These calculated values have been blurred a little, so none is exact.

For the W<sub>sep</sub> (unrelaxed) of HfTa on amorphous HfO2 (remark: a learned potential made the glass), approximate r2SCAN yields 3.81 J m-2.
For reference, the approximate r2SCAN W<sub>sep</sub> (unrelaxed) for the largely disordered CaTi–a-Al<sub>2</sub>O<sub>3</sub> interface, interfacial oxygen 2 nm⁻² (remark: a learned potential made the glass) is about 3.5 J m-2.
For the Os(10-10)/single-layer WS<sub>2</sub> contact, the W<sub>ad</sub> (unrelaxed) at the approximate r²SCAN+rVV10 level of theory is 1.44 J m-2.
Approximate r²SCAN+rVV10 puts the W<sub>ad</sub> (unrelaxed) for the Td-WTe<sub>2</sub>/single-layer WS<sub>2</sub> contact at about 0.31 J m-2.
Property: W<sub>ad</sub> (unrelaxed); system: monolayer GaS on Re(0001); approximate r²SCAN+rVV10 value: 1.2 J m-2.
Evaluating the W<sub>ad</sub> (unrelaxed) for the NiSi<sub>2</sub>(110)/single-layer h-BN contact with approximate r²SCAN+rVV10 gives 0.1 J m-2.
When the Fe(110)/single-layer MoS<sub>2</sub> contact is treated with approximate r²SCAN+rVV10, the W<sub>ad</sub> (unrelaxed) is 1.8 J m-2.
The W<sub>ad</sub> (unrelaxed) for monolayer MoTe2 on Au(110), according to approximate r²SCAN+rVV10, is 0.67 J m-2.
Evaluating the W<sub>sep</sub> (unrelaxed) for the largely disordered HfIr–a-Al<sub>2</sub>O<sub>3</sub> interface (remark: a learned potential made the glass) with approximate r2SCAN gives 4.91 J m-2.
We report the approximate r2SCAN W<sub>sep</sub> (unrelaxed) for the CoV–a-ZrO<sub>2</sub> interface (remark: a learned potential made the glass) as 2.50 J m-2.
